ML-r2SCAN predicts that a neutral vanadium-site vacancy (v_V) in hexagonal V₂TeC (P6₃/mmc, #194) (V-rich) has a formation energy of 1.66 eV.